Machine-learning estimates for real and hypothetical materials (not calculations):

formula	symmetry	case	method	ionization energy [eV]
sodium tantalum sulfide NaTaS2	P6_3/mmc, #194	(11-20) face	ML-DFT (r2SCAN)	3.60
zinc cobalt sulfide ZnCoS2	Pmc2_1, #26	(102) face	ML-DFT (r2SCAN)	5.76